At the ML-r²SCAN level, orthorhombic Ag1 Na2 P1 (Cmcm) shows a κL (avg., isotopically pure, 300 K, r2SCAN-BTE) of 1.90 W/mK.